a-Mg0.51Si0.19Ta0.15Al0.15O1.49 by ML-r2SCAN (remark: a learned potential made the glass) → formation energy -3.0 eV/atom
a-SiTiYOxNy (Si:Ti:Y = 54:36:10, O:N = 82:18) by ML-r2SCAN (remark: a learned potential made the glass) → formation energy -2.7 eV/atom
a-La0.59Si0.25Al0.11Ti0.05O1.65 by ML-r2SCAN (remark: a learned potential made the glass) → formation energy -3.5 eV/atom
a-Ge44Sb19Se21Te16 by ML-r²SCAN+D3 (remark: a learned potential made the glass) → formation energy 0.0 eV/atom
a-Ge10S8Sb25Se57 by ML-r²SCAN+D3 (remark: a learned potential made the glass) → formation energy -0.2 eV/atom
a-Al0.61Y0.25Si0.14O1.57 by ML-r2SCAN (remark: a learned potential made the glass) → formation energy -3.3 eV/atom
a-Si0.64Y0.18Ti0.18O1.91 by ML-r2SCAN (remark: a learned potential made the glass) → formation energy -3.1 eV/atom
amorphous Ge9Ga21Si5Te65 by ML-r²SCAN+D3 (remark: a learned potential made the glass) → formation energy -0.1 eV/atom